These calculated values have been blurred a little, so none is exact

| Compound | Symmetry | System | Method | Remark | Result |
|---|---|---|---|---|---|
| rutile GeO2 | P42/mnm | Sb_Ge substitutional defect adjacent to an empty O lattice site | approximate HSE06 | at or just beyond a band edge in HSE06 | thermodynamic +1/0 level above the valence band 4.02 eV |
| wurtzite AlN | - | B on Al's site next to interstitial N | approximate HSE06 | - | transition level for +2/+1 relative to the VBM 1.37 eV |
| 4H-SiC | - | vacant Si site and the Ge-on-Si substitution side by side | approximate HSE06 | Ge_Si–v_Si can rearrange into a lower defect | thermodynamic -2/-3 level above the valence band 2.84 eV |
| HfZrO4 | Pc | nearest-neighbour pair of C substituting for O and an extra H atom between lattice sites, an ordered alloy | approximate HSE06 | - | thermodynamic charge transition level (-1/-3) from the valence band 4.78 eV |
| monoclinic HfO2 | - | Ba-on-Hf substitution paired with Ba occupying one Hf site at nearest-neighbour distance | approximate HSE06 | a lower state of Ba_Hf–Ba_Hf(+1) may be missing | transition level above valence band (+1/0) 0.54 eV |
| hexagonal La2O3 | - | Al on La's site next to interstitial O | approximate HSE06 | the host may rearrange around Al_La–O_i(+2) | transition level above valence band (+2/+1) 0.95 eV |
| alpha-quartz SiO2 | P3221 | nearest-neighbour pair of the C-on-O substitution and the Na_i defect | approximate HSE06 | - | 0/-1 ionization level above the VBM 4 eV |
| orthorhombic Si2N2O | - | missing N atom | approximate HSE06 | v_N(0) can rearrange into a lower defect; v_N can rearrange into a lower defect | ε(0/-1) above the valence band maximum 3.79 eV |
| alpha-Al2O3 | R-3c | F on the O sublattice directly beside a single O vacancy | approximate HSE06 | - | E(0/-1) − E_VBM 7.57 eV |
| β-Si3N4 | - | Hf on Si's site next to Hf on Si's site | approximate HSE06 | - | thermodynamic charge transition level (0/-1) from the valence band 3.93 eV |
| zinc-blende GaAs | F-43m | Sn substituting for Ga as a nearest neighbour of Te substituting for As | approximate HSE06 | - | energy of the +2/0 transition above the valence band top 1.11 eV |
| MgO | Fm-3m | B_Mg-H_i complex | approximate HSE06 | at or just beyond a band edge in HSE06 | 0/-2 ionization level above the VBM 5.96 eV |
| β-Ga2O3 | - | nearest-neighbor pair of the Ga vacancy and N replacing an O atom | approximate HSE06 | N_O–v_Ga can rearrange into a lower defect | transition level above valence band (+4/+3) 1.49 eV |
| hafnon, HfSiO4 | - | P_Si-V_Hf complex | approximate HSE06 | P_Si–v_Hf(-5) may not be converged; P_Si–v_Hf can rearrange into a lower defect | transition level above valence band (-3/-5) 6.18 eV |
| 2H-MoS2 | P63/mmc | O on S's site next to a vacancy of Mo | approximate HSE06 | - | transition level above valence band (-1/-2) 1.2 eV |
| cuprite Cu2O | - | Cl_O-Na_Cu pair | approximate HSE06 | Cl_O–Na_Cu(-1) has rearranged away from the named sites | +1/-1 ionization level above the VBM 1.18 eV |
| wurtzite GaN | P63mc | complex of an In atom occupying a Ga site and a N atom at an interstitial site | approximate HSE06 | - | transition level above valence band (+1/0) 2.67 eV |
| rutile SnO2 | P42/mnm | Ga_Sn substitution | approximate HSE06 | - | position of the +1/0 level above the VBM 0.31 eV |
| monoclinic ZrO2 | - | N_O substitution beside La in place of one Zr atom | approximate HSE06 | the host may rearrange around La_Zr–N_O(+6); La_Zr–N_O(+6) may not be converged; the host may rearrange around La_Zr–N_O(+5); La_Zr–N_O(+5) may not be converged | ε(+6/+5) above the valence band maximum -0.2 eV |
| zinc-blende SiGe | - | Sb on Si's site next to a vacancy of Ge, an ordered alloy | approximate HSE06 | Sb_Si–v_Ge(-1) can rearrange into a lower defect; Sb_Si–v_Ge(-2) can rearrange into a lower defect; Sb_Si–v_Ge can rearrange into a lower defect | thermodynamic -1/-2 level above the valence band 1.25 eV |
| diamond cubic Si | Fd-3m | single Li interstitial paired with the Zn_Si substitutional defect at nearest-neighbour distance | approximate HSE06 | at or just beyond a band edge in HSE06 | (+1/0) level measured from the valence band maximum -0.36 eV |
| bixbyite In2O3 | Ia-3 | Ga on In's site next to N on O's site | approximate HSE06 | - | transition level above valence band (+2/+1) 1.84 eV |
| wurtzite BeO | P63mc | B on Be's site next to F on O's site | approximate HSE06 | B_Be–F_O(-3) can rearrange into a lower defect; B_Be–F_O can rearrange into a lower defect | -2/-3 charge-state transition energy above the VBM 8.52 eV |
| cubic Y2O3 | - | F substituting for O next to a Hf atom occupying an Y site | approximate HSE06 | - | +2/0 thermodynamic level (from VBM) 4.49 eV |
| cubic BAs | - | Si_As substitution paired with a vacancy on the As site | approximate HSE06 | Si_As–v_As(-1) can rearrange into a lower defect; Si_As–v_As(-2) can rearrange into a lower defect | transition level above valence band (-1/-2) 1.43 eV |
| rhombohedral perovskite LaAlO3 | - | complex of Mg substituting for Al and the O vacancy | approximate HSE06 | - | ε(+1/0) above the valence band maximum 3.47 eV |
| rutile TiO2 | - | vacancy of O next to a vacancy of Ti | approximate HSE06 | sensitive to the host's soft mode; the host may rearrange around v_O–v_Ti(+2); a lower state of v_O–v_Ti(+2) may be missing; the host may rearrange around v_O–v_Ti(+1) | transition level above valence band (+2/+1) 0.16 eV |
| h-BN | - | substitutional Be on the B site next to C on the B sublattice | approximate HSE06 | - | 0/-1 charge-state transition energy above the VBM 5.05 eV |
| zinc-blende GaP | - | complex of a single P vacancy and the N-on-P substitution at nearest-neighbour separation | approximate HSE06 | N_P–v_P can rearrange into a lower defect | thermodynamic +3/+1 level above the valence band 0.56 eV |